Compound & Theory & Remark & ΔEv (first layer relative to the second layer) [eV] \\
\hline
GaAs0.75Sb0.25/In0.625Ga0.375P heterostructure, pseudomorphic on GaSb(001) & ML-HSE06 with spin–orbit coupling & this method failed a lab check & 0.50 \\